{"formula": "monolayer HfSe2 on Hf(10-10)", "xc": "ML-r2SCAN+rVV10", "unrelaxed work of separation W_sep [J/m^2]": 1.98}
{"formula": "MoIn2Ba3O9", "sg": "P-3m1", "xc": "ML-r²SCAN", "estimated E_gap [eV]": 2.18}
{"formula": "IrNiTiGe", "sg": "I-4m2", "xc": "ML-r²SCAN", "formation enthalpy [eV per atom]": -0.60}
{"formula": "CaZrO3/PbTiO3 on Ba0.5Pb0.5Hf0.5Ti0.5O3(001)", "xc": "an ML model of a dielectric-dependent hybrid with spin–orbit coupling", "remark": "this method failed a lab check", "conduction-band offset (PbTiO3 minus CaZrO3) [eV]": -2.26}
{"formula": "a-SiPOxNy (Si:P = 77:23, O:N = 67:33)", "xc": "ML-r2SCAN+rVV10", "remark": "a learned potential made the glass", "gravimetric density [g/cm³]": 2.58}
{"formula": "KI(100) (Fm-3m) deposited on CaB2O4(001) (Pbcn)", "xc": "ML-r2SCAN+rVV10", "remark": "this method failed a lab check", "ideal work of separation (W_sep) [J/m^2]": 0.31}
{"formula": "Pd2RuCo3", "sg": "P4mm", "xc": "ML-r²SCAN", "G-modulus [GPa]": 82}
{"formula": "CoSi2(111) contact to monolayer PtSe2", "xc": "ML-r2SCAN+rVV10", "unrelaxed work of separation W_sep [J/m^2]": 0.71}